Estimated by a model fitted to DFT

{"formula": "P6222 TaGe2(0001) deposited on Pnma BaCu2Se2(101)", "xc": "ML-predicted r²SCAN+rVV10", "remark": "this method failed a lab check: work of separation", "work of separation [J/m²]": 1.52}
{"formula": "TiN(001)/K-terminated KMgF3(001)", "xc": "ML-predicted r²SCAN+rVV10", "remark": "this method failed a lab check: a work of adhesion's change between two substrates", "work of separation [J/m²]": 0.35}
{"formula": "Fm-3m Co2MnGe(110) on Pna21 ZnGeN2(010)", "xc": "ML-predicted r²SCAN+rVV10", "remark": "this method failed a lab check: work of separation", "work of separation [J/m²]": 2.32}
{"formula": "Al(111)/Li3PO4(010)", "xc": "ML-predicted r²SCAN+rVV10", "remark": "this method failed a lab check: a work of adhesion's change between two substrates", "work of separation [J/m²]": 0.51}
{"formula": "Cmcm Nb2B3(010) deposited on Pnma SnS(100)", "xc": "ML-predicted r²SCAN+rVV10", "remark": "this method failed a lab check: work of separation", "work of separation [J/m²]": 2.33}
{"formula": "P63/mcm Hf5Ge3(0001) deposited on Fm-3m CaF2(111)", "xc": "ML-predicted r²SCAN+rVV10", "remark": "this method failed a lab check: work of separation", "work of separation [J/m²]": 0.88}
{"formula": "Fm-3m SrSe(100) deposited on P63mc CdSe(10-10)", "xc": "ML-predicted r²SCAN+rVV10", "work of separation [J/m²]": 0.42}
{"formula": "Ca(001) on NbO(110) (niobium monoxide structure)", "xc": "ML-predicted r²SCAN+rVV10", "remark": "this method has passed no lab check, and failed one on pairs that react", "work of separation [J/m²]": 2.02}
{"formula": "P21/m Ir4Si5(100) deposited on Cmcm CaPtO3(010)", "xc": "ML-predicted r²SCAN+rVV10", "remark": "this method failed a lab check: work of separation", "work of separation [J/m²]": 1.42}
{"formula": "Fd-3m Fe3O4(111) deposited on Pnnm Pd2B(101)", "xc": "ML-predicted r²SCAN+rVV10", "work of separation [J/m²]": 2.01}
{"formula": "Fm-3m NdS(100) deposited on P-6m2 MoP(10-11)", "xc": "ML-predicted r²SCAN+rVV10", "work of separation [J/m²]": 2.2}
{"formula": "C2/m Al2O3(100) deposited on Pbcm TlF(001)", "xc": "ML-predicted r²SCAN+rVV10", "work of separation [J/m²]": 0.77}
{"formula": "P42/mnm MoO2(100) deposited on I41/amd Zr9S2(101)", "xc": "ML-predicted r²SCAN+rVV10", "work of separation [J/m²]": 3.37}
{"formula": "P63/mmc PtSb(10-10) deposited on Pm-3m CsCl(100)", "xc": "ML-predicted r²SCAN+rVV10", "remark": "this method failed a lab check: work of separation", "work of separation [J/m²]": 0.22}
{"formula": "R-3m KPrTe2(10-14) deposited on Fm-3m SrCl2(110)", "xc": "ML-predicted r²SCAN+rVV10", "work of separation [J/m²]": 0.49}
{"formula": "Pm-3m CoAl(110) deposited on P42/nmc Nb4O5(100)", "xc": "ML-predicted r²SCAN+rVV10", "work of separation [J/m²]": 3.46}
{"formula": "Mg(0001) on LiTaO3(10−10) (lithium niobate structure)", "xc": "ML-predicted r²SCAN+rVV10", "remark": "this method failed a lab check: a work of adhesion's change between two substrates", "work of separation [J/m²]": 1.16}
{"formula": "R-3m Sb(0001) on Fm-3m Pd(111)", "xc": "ML-predicted r²SCAN+rVV10", "work of separation [J/m²]": 2.16}
{"formula": "R-3m NaInSe2(10-14) deposited on P42/nmc ZrO2(001)", "xc": "ML-predicted r²SCAN+rVV10", "work of separation [J/m²]": 0.5}
{"formula": "Pnma PdGe(111) on Fm-3m Ac(111)", "xc": "ML-predicted r²SCAN+rVV10", "work of separation [J/m²]": 2.7}
{"formula": "Pnma PdGe(011) deposited on I4/mmm HfH2(101)", "xc": "ML-predicted r²SCAN+rVV10", "work of separation [J/m²]": 2.18}
{"formula": "Pnma Pt2Ge3(100) deposited on Pm-3m TlCl(110)", "xc": "ML-predicted r²SCAN+rVV10", "remark": "this method failed a lab check: work of separation", "work of separation [J/m²]": 0.89}
{"formula": "Pnma Ir2Si(001) on Pm-3n Cr3Si(110)", "xc": "ML-predicted r²SCAN+rVV10", "work of separation [J/m²]": 5.67}
{"formula": "Pmmn Cu3Al(001) deposited on Fm-3m ScSb(100)", "xc": "ML-predicted r²SCAN+rVV10", "work of separation [J/m²]": 1.76}